Approximate values: calculated results with some random noise added.

Method: approximate DFT-HSE06; property: metastable (0/-1) CTL below the CBM; structure: substitutional barium on the hafnium site complexed with an interstitial lithium atom in monoclinic HfO2; value: 4.2 eV.
For Ge on Y's site next to a vacancy of Y in cubic Y2O3 (Ia-3) (remark: the host may rearrange around Ge_Y–v_Y(0)), approximate DFT-HSE06 gives the metastable (0/-1) CTL below the CBM as 3.09 eV.
The value we adopt for the approximate DFT-HSE06 metastable (+4/+3) CTL below the CBM of substitutional nitrogen on the oxygen site complexed with an interstitial hydrogen atom in C-type Sc2O3 is about 4.3 eV.
For the metastable (+2/+1) CTL below the CBM of Ge on Zr's site next to N on O's site in monoclinic ZrO2 (P21/c), approximate DFT-HSE06 yields 3.04 eV.
Method: approximate DFT-HSE06; property: metastable (+1/0) CTL below the CBM; structure: substitutional fluorine on the nitrogen site complexed with substitutional phosphorus on the nitrogen site in GaN; value: about 0.90 eV.
The approximate DFT-HSE06 metastable (+2/+1) CTL below the CBM for substitutional fluorine on the nitrogen site complexed with substitutional phosphorus on the nitrogen site in GaN is 0.55 eV.
The approximate DFT-HSE06 data give the metastable (-3/-4) CTL below the CBM for substitutional titanium on the hafnium site complexed with a vacancy on the hafnium sublattice in monoclinic HfO2 (No. 14) (remark: Ti_Hf–v_Hf(-4) may not be converged; Ti_Hf–v_Hf can rearrange into a lower defect) as 3.70 eV.
For the metastable (+1/0) CTL below the CBM for a native oxygen interstitial complexed with a native oxygen interstitial in ferroelectric orthorhombic HfO2, the approximate DFT-HSE06 value is about 5.30 eV.
Q: What is the approximate DFT-HSE06 metastable (0/-1) CTL below the CBM for substitutional scandium on the zirconium site complexed with substitutional yttrium on the zirconium site in monoclinic ZrO2 (No. 14) (remark: the host may rearrange around Sc_Zr–Y_Zr(0))? A: about 3.2 eV.
Note that the approximate DFT-HSE06 metastable (0/-1) CTL below the CBM for substitutional carbon on the oxygen site complexed with substitutional lutetium on the hafnium site in monoclinic HfO2 (No. 14) is 2.34 eV.
The approximate DFT-HSE06 prediction for the metastable (0/-1) CTL below the CBM of La on Zr's site next to interstitial H in ZrSiO4 (I41/amd) is 0.34 eV.
When a vacancy of O next to interstitial H in rutile TiO2 (P42/mnm) (remark: sensitive to the host's soft mode; v_O–H_i(+3) may not be converged) is treated with approximate DFT-HSE06, the metastable (+3/+2) CTL below the CBM is 0.7 eV.
[approximate DFT-HSE06] The metastable (-3/-4) CTL below the CBM for substitutional boron on the beryllium site complexed with an interstitial hydrogen atom in wurtzite BeO (No. 186) (remark: B_Be–H_i(-4) may not be converged) is about 1.4 eV.
